Predictions of a model fitted to DFT for possibly hypothetical materials:

Calculations on Ta2VZn8Te7S7 [P-3m1] (at 300 K) with ML-r2SCAN meta-GGA yield a median mean free path Λ of thermal energy carriers of 76 nm.
Calculations on Mg(BF4)2 [C2/c] (at 300 K) with ML-r2SCAN+U yield a median mean free path Λ of thermal energy carriers of 5.0 nm.
With ML-r2SCAN meta-GGA, we obtain for Lu2O2(O2) [C2/m] (at 300 K) a median mean free path Λ of thermal energy carriers of 64 nm.
With ML-r2SCAN meta-GGA, we obtain for AgSi2AlO6 [C2/c] (at 300 K) a median mean free path Λ of thermal energy carriers of 2.14 nm.
Calculations on MgCd3Se4 [Amm2] (at 300 K) with ML-r2SCAN+rVV10 yield a median mean free path Λ of thermal energy carriers of 97 nm.
With ML-r2SCAN+U, we obtain for Ni2MnWO6 [R3] (at 300 K) a median mean free path Λ of thermal energy carriers of 51 nm.
With ML-r2SCAN+U, we obtain for LiCo5OF11 [C2] (at 300 K) a median mean free path Λ of thermal energy carriers of 17.4 nm.
Calculations on boron arsenate (BAsO4) [P21/m] (at 300 K) with ML-r2SCAN meta-GGA yield a median mean free path Λ of thermal energy carriers of 70 nm.
Calculations on CsAgHg2AuCl9 [R-3] (at 300 K) with ML-r2SCAN+rVV10 yield a median mean free path Λ of thermal energy carriers of 8.0 nm.
Calculations on La3UO6Br3 [P63/m] (at 300 K) with ML-r2SCAN meta-GGA yield a median mean free path Λ of thermal energy carriers of 11.1 nm.
With ML-r2SCAN meta-GGA, we obtain for RbNb2BiS10 [Pc] (at 300 K) a median mean free path Λ of thermal energy carriers of 4.2 nm.
With ML-r2SCAN meta-GGA, we obtain for NaGdSnGeO6 [P21] (at 300 K) a median mean free path Λ of thermal energy carriers of 46 nm.
With ML-r2SCAN meta-GGA, we obtain for Nd3Y3NpO12 [R-3] (at 300 K) a median mean free path Λ of thermal energy carriers of 48 nm.
Calculations on Cd5SeS4 [R3m] (at 300 K) with ML-r2SCAN+rVV10 yield a median mean free path Λ of thermal energy carriers of 83 nm.
Calculations on Cs2Mg3S4 [Fmmm] (at 300 K) with ML-r2SCAN meta-GGA yield a median mean free path Λ of thermal energy carriers of 9.2 nm.
With ML-r2SCAN+rVV10, we obtain for Sr2P2Se6 [P21/c] (at 300 K) a median mean free path Λ of thermal energy carriers of 27.6 nm.
Calculations on CuNpGaSe3 [Cm] (at 300 K) with ML-r2SCAN meta-GGA yield a median mean free path Λ of thermal energy carriers of 42 nm.
Calculations on MnGe2F8 [C2/m] (at 300 K) with ML-r2SCAN+U yield a median mean free path Λ of thermal energy carriers of 4.6 nm.
With ML-r2SCAN meta-GGA, we obtain for AgMoSbO6 [P-31c] (at 300 K) a median mean free path Λ of thermal energy carriers of 6.7 nm.
Calculations on Cs4SnRuI4Br8 [C2/c] (at 300 K) with ML-r2SCAN+rVV10 yield a median mean free path Λ of thermal energy carriers of 9.8 nm.
With ML-r2SCAN meta-GGA, we obtain for In3AuO6 [P2/m] (at 300 K) a median mean free path Λ of thermal energy carriers of 32.4 nm.
Calculations on LiFeF3 [Cmcm] (at 300 K) with ML-r2SCAN+U yield a median mean free path Λ of thermal energy carriers of 7.3 nm.
Calculations on lithium orthosilicate (Li4SiO4) [Cmcm] (at 300 K) with ML-r2SCAN meta-GGA yield a median mean free path Λ of thermal energy carriers of 28.2 nm.
With ML-r2SCAN meta-GGA, we obtain for GaRuSbO6 [P42nm] (at 300 K) a median mean free path Λ of thermal energy carriers of 92 nm.